ML-r²SCAN predicts that a neutral O vacancy in C15H10MnO7 (Pmmn) (O-rich) has a formation enthalpy of 4.01 eV.
ML-r²SCAN predicts that a neutral Va_Cu center in gold copper sulfide AuCuS (Cmcm, no. 63) (under copper-rich conditions) has a formation enthalpy of 0.42 eV.
ML-GGA-PBEsol gives a neutral Va_Al center in Ba3Ti3Al2 intermetallic (Cmcm, no. 63) (under aluminum-rich conditions) a formation enthalpy of 1.87 eV.
ML-r²SCAN gives a neutral Va_Ba center in barium iron sulfide Ba6Fe25S27 (P-4m2, no. 115) (under barium-rich conditions) a formation enthalpy of 3.58 eV.
ML-r2SCAN+U predicts that a neutral Pb vacancy in PbTa2(P2O7)2 (P-1) (Pb-rich) has a formation enthalpy of 1.67 eV.
ML-r²SCAN gives a neutral Er vacancy in ErPd2In (Pnma) (Er-rich) a formation enthalpy of 3.53 eV.
ML-r2SCAN+rVV10 gives a neutral Va_Sc center in ScHC (Cmcm, no. 63) (under scandium-rich conditions) a formation enthalpy of 5.29 eV.
ML-HSE06+D3 predicts that a neutral Va_S center in Zr3Po2S4 (Cmcm, no. 63) (under sulfur-rich conditions) has a formation enthalpy of 3.63 eV.
ML-r2SCAN+rVV10 gives a neutral Va_O center in tellurium(VI) oxide (TeO3) (P2_1/c, no. 14) (under oxygen-rich conditions) a formation enthalpy of 1.95 eV.
ML-r2SCAN+U gives a neutral O vacancy in MgCoAl4O8 (Cm) (O-rich) a formation enthalpy of 6.69 eV.
ML-r²SCAN predicts that a neutral S vacancy in CsTe2S3O (P2) (S-rich) has a formation enthalpy of 0.34 eV.
ML-r²SCAN gives a neutral Va_O center in GaSiAsO5 (Cmcm, no. 63) (under oxygen-rich conditions) a formation enthalpy of 3.88 eV.